formula & space group & system & functional & remark & result \\
\hline
BiGa2S4 & P4/nnc & As_S center & ML-HSE & further charges may be stable & transition level above valence band (0/-1) 0.89 eV \\
two-layer Ti5P2Se4 & - & - & ML-r2SCAN+rVV10 & this method failed a lab check & work of separation 0.389 J/m² \\
In0.25Ga0.75P/In0.0625Ga0.9375As0.375Sb0.625 on AlAs0.625Sb0.375(110) & - & - & ML-HSE06 with spin–orbit coupling & this method failed a lab check & hole barrier from the first layer into the second -0.80 eV \\
MgSiGe2As2N2 & P-1 & - & ML-r2SCAN+rVV10 & - & hole mass 0.48 m_e \\
P12H12GaF2N3O & P-1 & - & ML-r2SCAN+rVV10 & - & hole mass 4.2 m_e \\
ordered Ti0.125Zr0.875 & I4/mmm & (1 0 1)-oriented surface & ML-GGA-PBEsol & - & work function 3.66 eV \\
amorphous SiO2/HfO2 with an oxide layer of 75% La and 25% Te & - & - & ML-r²SCAN & a learned potential made the glass; this method failed a lab check; the HfO2 is largely crystalline & threshold shift -0.617 V \\
Ba2InF7 & C2/c & - & ML-r²SCAN & - & predicted band gap 5.83 eV \\